A machine-learned model estimated all of the following values to approximate the stated functional; they are not calculations or measurements. Some random noise has been added.

The ML-predicted HSE06 E_b for neutral pair from neutral constituents (positive means attraction) for the N–F complex (N_i–F_O) in ceria (cerium dioxide) is 1.9 eV.
The ML-predicted HSE06 result for the total cluster binding energy of the ZnSn2V cluster in α-Ge (remark: all defects neutral) is 2.3 eV.
In the case of TiN(110) coated with Ag(111), with a sheet density of 3.3e14 oxygen atoms per cm² at the boundary (remark: not checked against measurements), the relaxed interfacial work of separation from ML-predicted r2SCAN is 0.7 J/m2.
Going by ML-predicted r2SCAN+rVV10, the work of separation after relaxation for Sn(100) on Ta2O5(100) with nitrogen at a dose of 1.1e15 cm^-2 between them (remark: this method failed a lab check: a work of adhesion's change between two substrates) should be 0.6 J/m2.
The ML-predicted HSE06 prediction for the trapping energy (energy released when the neutral cluster binds one more neutral interstitial) of the PV complex in diamond-cubic Ge (Fd-3m) with an interstitial iron atom attached is 3.5 eV.
With ML-predicted HSE06, the binding energy (positive if they attract) (between neutral defects) for Cd on Si's site next to interstitial Na in HfSiO4 (I41/amd) is 6.71 eV.
Entry for Mo(110) deposited over 8.6 titanium atoms per square nanometre on La2SiO5(100) (remark: this method failed a lab check: a work of adhesion's change between two substrates): ML-predicted r2SCAN+rVV10 relaxed adhesion energy (work per area to split the interface, minimized over which surface keeps the impurity) = 1.6 J/m2.
The table lists the ML-predicted HSE06 binding energy (positive if they attract) (between neutral defects) for a N_i-Ru_i pair in zincblende Si0.5Ge0.5 (F-43m, No. 216, long-range-ordered alloy) as about 1.7 eV.
Question: For the Mo_{Ge}–Be_{Ge} pair in α-Ge, what is the binding energy for neutral pair from neutral constituents (isolated defects minus complex) in ML-predicted HSE06? Answer: about 0.0 eV.
The ML-predicted HSE06 data give the association energy (neutral defects, isolated defects minus complex) for Ba on Si's site next to Ba on Si's site in zinc-blende SiGe (F-43m, an ordered alloy) as 1.54 eV.
The entry for Nb on the Y site adjacent to Mn on the Y site in C-type O₃Y₂ records the ML-predicted HSE06 complex binding energy (positive if bound) for neutral pair from neutral constituents as 0.76 eV.
The short answer is that the ML-predicted HSE06 binding energy E_b (positive means attraction) for neutral pair from neutral constituents for Cd on Ga's site next to Mg on Ga's site in zinc-blende GaP (F-43m) is about 0.66 eV.
ML-predicted HSE06 predicts the sequential binding energy (energy with which the preformed neutral cluster holds one further neutral interstitial) for a single gold interstitial attached to a complex of one vacancy and four B on adjoining lattice sites in diamond cubic silicon (#227) to be 4.6 eV.
